Surrogate-model predictions

| compound | case | method | remark | (+4/+2) thermodynamic transition level above the valence band edge [eV] |
|---|---|---|---|---|
| m-zirconia | pair made of tellurium at the oxygen position and magnesium at the zirconium position | ML-HSE | shallow levels aren't counted | 1.27 |